Machine-learning estimates, not calculations

crystal & symmetry & system & method & remark & result \\
\hline
B1 MgO & - & Te on O's site next to interstitial H & surrogate HSE06 & - & binding energy associated with Te_O(+4) + H_i(+1) → Te_O–H_i(+5) -0.93 eV \\
bixbyite Y2O3 & - & S in interstitial configuration [-2] & ML-estimated r2SCAN & - & diffusion barrier 1.72 eV \\
monoclinic HfO2 & P21/c & nearest-neighbor pair of Sc replacing a Hf atom and Fe substituting for Hf & ML-HSE06 & shallow levels aren't counted & -2/-3 level, VBM-referenced 3.63 eV \\
ZrO2 & P42/nmc & Ag_i, q = +2, tetragonal & ML-r2SCAN & - & migration barrier 1.58 eV \\
theta-Al2O3 & - & extra, interstitial Na atom beside a Fe atom occupying an Al site & ML-estimated HSE06 & - & energy lowering upon pairing, Fe_Al(-1) + Na_i(+1) → Fe_Al–Na_i(0) 0.96 eV \\
InP & - & C(In) diffusing via V(In) [-2], zinc-blende & ML-r2SCAN & - & long-range migration barrier 3.3 eV \\
silicon & - & Mg on the Si sublattice immediately neighbouring one Ni atom in an interstitial position & surrogate HSE06 & shallow levels aren't counted & +1/0 transition level relative to the CBM (downward) 1.03 eV \\
zinc-blende ZnSe & - & Mn on the Zn sublattice directly beside a vacant Se site & ML-estimated HSE06 & - & binding energy (positive if they attract) (between neutral defects) 0.61 eV \\
wurtzite GaN & P63mc & first-neighbour pair formed by the Cr interstitial and Cr at an interstitial site & ML-estimated HSE06 & - & binding energy of the +2 complex 0.64 eV \\
zinc-blende ZnTe & - & Sn replacing a Zn atom paired with a H atom at an interstitial site & surrogate HSE06 & - & binding energy (positive if they attract) (Sn_Zn(0) + H_i(+1) → Sn_Zn–H_i(+1)) 0.93 eV \\
wurtzite AlN & - & Mn on Al's site next to Ta on Al's site & estimated HSE06 & shallow levels aren't counted & +2/+1 level, VBM-referenced 1.19 eV \\
bixbyite In2O3 & - & Zr_In-In_i complex & ML-predicted HSE06 & shallow levels aren't counted & E(+2/0) − E_VBM 2.58 eV \\
LaAlO3 & R-3c & S_i carrying total charge +2, rhombohedral & estimated r2SCAN & - & kinetic barrier to long-range diffusion 1.51 eV \\
wurtzite ZnO & - & complex of an Ag atom occupying a Zn site and substitutional B on the Zn sublattice & estimated HSE06 & - & energy gain upon Ag_Zn(-1) + B_Zn(+1) → Ag_Zn–B_Zn(0) 0.78 eV \\
anatase TiO2 & - & substitutional Mg on the Ti site in the first coordination shell of Ca at a site normally held by Ti & ML-predicted HSE06 & - & energy lowering upon pairing, Ca_Ti(-2) + Mg_Ti(-2) → Ca_Ti–Mg_Ti(-4) -0.43 eV \\
hafnon, HfSiO4 & - & Zr on Si's site next to interstitial C & ML-predicted HSE06 & - & binding energy (positive if they attract) (Zr_Si(0) + C_i(-2) → Zr_Si–C_i(-2)) 0.98 eV \\